crystal, space group, functional, remark, result
amorphous HfYOx (Hf:Y = 61:39), -, ML-r2SCAN with HSE06's shift, a learned potential made the glass; this method failed a lab check, estimated optical gap E_opt from Tauc extrapolation 5.50 eV
Pb3O2F2, Cmc21, ML-r2SCAN+rVV10, -, bulk modulus B0 34.7 GPa
cadmium in nickel at 700 K, -, ML-r2SCAN, -, Gibbs energy of GB segregation -0.72 eV
Cu4B4VSe7(201), P2, ML-r2SCAN, -, surface energy 0.38 J/m^2
"Ge/Si0.71875Ge0.25Sn0.03125, pseudomorphic on GaAs(001)", -, ML-HSE06 + SOC, this method failed a lab check, VBO (Ge − Si0.71875Ge0.25Sn0.03125) 0.45 eV
Rb2OSeCl4, Cmcm, ML-r2SCAN+rVV10, -, conduction-band effective mass 1.44 m_0
intermetallic Sc3Mg2Hf2, Immm, ML-r2SCAN, -, G 35.7 GPa
1L MoSSe (Se side down) on an Ir(100) electrode, -, ML-r2SCAN+rVV10 with HSE06 band edges, this method failed a lab check, n-type Schottky barrier height 1.01 eV